These calculated values have been blurred a little, so none is exact.

For a film of crystalline Mo3Pt on amorphous Al2O3, with 2 interfacial O atoms per nm² (remark: a learned potential made the glass), the approximate r2SCAN unrelaxed work of separation is 2.61 J/m2.
Approximate r2SCAN puts the most negative segregation energy for Li in Rh at 900 K at about -0.33 eV.
Applied to a substitutional Al impurity (Ga or In site) at the In0.5Ga0.5P/GaAs(001) interface (1.56 x 10^14 cm^-2), approximate r2SCAN gives the partition energy in In0.5Ga0.5P relative to GaAs as about -0.2 eV.
[approximate r2SCAN] The Eb (> 0 is attractive) for W_Mo× + Va_Mo′ → (W_Mo–Va_Mo)′ for W replacing Mo neighboring a vacant Mo site in 2H-moly disulfide (P63/mmc, no. 194) is -0.01 eV.
The approximate r2SCAN+rVV10 with HSE06 band edges functional places the VBM of SnF4 relative to SrCuAs for P63/mmc SrCuAs(10-10) with an I4/mmm SnF4(001) overlayer at -5.05 eV.
Method: approximate r2SCAN; property: segregation energy from bulk In0.5Al0.5P; structure: substitutional Si on the Al, Ga or In site at the In0.5Al0.5P/In0.5Ga0.5P(001) heterointerface (0.78 x 10^14 cm^-2); value: -0.16 eV.
Next is P in place of As at the interface of AlAs on GaAs(001) (1.56×10¹⁴ per cm²), where approximate HSE06 puts the partition energy in AlAs relative to GaAs at -0.03 eV.
Density functional theory with approximate HSE06 puts the shift in band alignment of Si0.5Ge0.5 with respect to silicon for O as an interstitial at the interface of Si0.5Ge0.5 on Si(111) (1.95×10¹⁴ per cm²) (remark: the alloy is an ordered stand-in) at -0.04 eV.
